Estimates for ideal, clean interfaces

surrogate r2SCAN+rVV10 run on SrNbO3(010)/NaTmS2(10-14) stack (remark: this method failed a lab check: work of separation) finished: work of separation = 1.9 J/m²
surrogate r2SCAN+rVV10 run on Fm-3m Pt(111) on Pm-3m TbHg(110) finished: work of separation = 4.12 J/m²
surrogate r2SCAN+rVV10 run on Im-3m Fe(110) on Pnma SrV2O6(100) (remark: this method failed a lab check: work of separation) finished: work of separation = 0.85 J/m²
surrogate r2SCAN+rVV10 run on V(100)/Nb2C(100) stack finished: work of separation = 4.73 J/m²
surrogate r2SCAN+rVV10 run on film of TiN(001) on NaCl(110) (rock salt type) (remark: this method failed a lab check: a work of adhesion's change between two substrates) finished: work of separation = 0.43 J/m²
surrogate r2SCAN+rVV10 run on Cu2ZnSiS4(010)/hexagonal Si3N4(10-10) stack finished: work of separation = 1.21 J/m²
surrogate r2SCAN+rVV10 run on P42/n Zr3Ge(100) on I4/mmm NbPd3(001) finished: work of separation = 4.03 J/m²
surrogate r2SCAN+rVV10 run on Cu2ZnSnS4(001)/MgIn2S4(100) stack finished: work of separation = 0.83 J/m²